Estimates for ideal, clean interfaces

A-type Nd₂O₃(0001)/CaFe2O4-type SrIn₂O₄(001)
functional: estimated r2SCAN+rVV10
work of separation: 1.5 J/m²

monoclinic Al₂O₃(100)/monoclinic YTaO₄(010)
functional: estimated r2SCAN+rVV10
work of separation: 0.4 J/m²

bcc Na(100)/trigonal La₂O₂S(011̄1)
functional: estimated r2SCAN+rVV10
remark: this method failed a lab check: work of separation
work of separation: 0.4 J/m²

cubic TbHg(110)/B₂₇-TiB(001)
functional: estimated r2SCAN+rVV10
work of separation: 3 J/m²

tetragonal ZrS(001)/orthorhombic HfSi(110)
functional: estimated r2SCAN+rVV10
work of separation: 1.3 J/m²

tetragonal TaO₂(100)/cubic YZn(100)
functional: estimated r2SCAN+rVV10
work of separation: 2 J/m²

P6/mmm CoSn(20-21) on P4/mmm FeNi(001)
functional: estimated r2SCAN+rVV10
work of separation: 3.5 J/m²

MAX-phase Zr₂InN(0001)/trigonal Sb₂Te(0001)
functional: estimated r2SCAN+rVV10
work of separation: 2.1 J/m²

monoclinic TaSb₂(001)/rhombohedral RbErS₂(0001)
functional: estimated r2SCAN+rVV10
remark: this method failed a lab check: work of separation
work of separation: 0.4 J/m²

hexagonal Pt₂Ge(101̄0)/tetragonal Nb₅Se₄(110)
functional: estimated r2SCAN+rVV10
work of separation: 1.8 J/m²

B2 TiTc(110)/monoclinic Zn₂V₂O₇(021)
functional: estimated r2SCAN+rVV10
remark: this method failed a lab check: work of separation
work of separation: 2.7 J/m²

cubic CsCl(100)/sulvanite-type Cu₃TaTe₄(100)
functional: estimated r2SCAN+rVV10
work of separation: 0.5 J/m²

cubic YP(100)/rhombohedral KSmS₂(101̄4)
functional: estimated r2SCAN+rVV10
remark: this method failed a lab check: work of separation
work of separation: 0.5 J/m²

bcc Nb(111)/tetragonal W₅Si₃(101)
functional: estimated r2SCAN+rVV10
work of separation: 4.5 J/m²

cubic Li₃Sb(111)/orthorhombic Sr₂Si(010)
functional: estimated r2SCAN+rVV10
work of separation: 0.9 J/m²

hexagonal Pd₂Si(101̄0)/tetragonal Nb₅Se₄(100)
functional: estimated r2SCAN+rVV10
work of separation: 1.1 J/m²

trigonal Ti₆O(0001)/orthorhombic Ru₄Si₃(010)
functional: estimated r2SCAN+rVV10
work of separation: 5.1 J/m²

Fd-3m LaPt2(110) on Fd-3m La2Hf2O7(110)
functional: estimated r2SCAN+rVV10
remark: this method failed a lab check: work of separation
work of separation: 1.2 J/m²

tetragonal Sn(100)/rhombohedral CuRhO₂(011̄2)
functional: estimated r2SCAN+rVV10
remark: this method failed a lab check: work of separation
work of separation: 2 J/m²

P-1 Bi4O7(010) on C2/c LaNbO4(22-1)
functional: estimated r2SCAN+rVV10
work of separation: 0.9 J/m²

orthorhombic Ag₃Sn(100)/trigonal SrMg₂As₂(0001)
functional: estimated r2SCAN+rVV10
remark: this method failed a lab check: work of separation
work of separation: 0.9 J/m²

tetragonal Ti₂N(110)/cubic Ca(111)
functional: estimated r2SCAN+rVV10
work of separation: 1.8 J/m²

Y(0001) deposited on Pd₂Si(112̄1) (Fe2P structure)
functional: estimated r2SCAN+rVV10
remark: this method has passed no lab check, and failed one on pairs that react
work of separation: 3.3 J/m²

orthorhombic YGe₃(001)/tetragonal LaOCl(001)
functional: estimated r2SCAN+rVV10
remark: this method failed a lab check: work of separation
work of separation: 0.4 J/m²